## PbH$_{2}$Te$_{2}$Se$_{2}$ (Pnma), (0 1 1) surface plane
ML-r2SCAN+rVV10 results
ionisation energy: 5.2 eV

## AgCd$_{2}$F$_{6}$ (P4$_{2}$/mnm)
ML-r2SCAN+U results
hole effective mass: 7 m₀

## LiBS$_{4}$O$_{14}$ (P2$_{1}$/c)
ML-HSE06 hybrid DFT results
predicted band-gap energy: 8.1 eV

## YF$_{3}$ (Pnma), Ti dopant on an Y site
ML-r2SCAN with HSE06 band edges results
remark: further charges may be stable
ε(+/0) − E$_{v}$: 4.6 eV

## BiPd$_{2}$F$_{11}$ (I4/mcm)
ML-r2SCAN meta-GGA results
E$_{form}$: -1.7 eV atom⁻¹

## C$_{4}$H$_{9}$CuILi$_{3}$ (P2$_{1}$/c)
ML-r2SCAN+rVV10 results
E$_{form}$: -0.3 eV atom⁻¹

## interface of GaAs$_{1-x}$P$_{x}$ (x = 0.75) with Si$_{1-x}$Ge$_{x}$ (x = 0.375) on a (001) Si$_{0.75}$Ge$_{0.25}$ substrate
ML-HSE06+SOC results
remark: this method failed a lab check
conduction band discontinuity ΔE$_{c}$ (positive if higher in the second layer): -0.3 eV

## Rb2PtCl4F2 (I4/mmm, tetragonal)
ML-r2SCAN+rVV10 results
predicted band-gap energy: 2.0 eV